Surrogate-model predictions

compound  case  method  remark  +3/+2 level, VBM-referenced [eV]
anatase (TiO2)  interstitial Cl next to a Co interstitial  estimated HSE06  shallow levels aren't counted  2.47